PdCdH2F8 (C2/m) by ML-r2SCAN+rVV10 => effective mass of holes 3.8 mₑ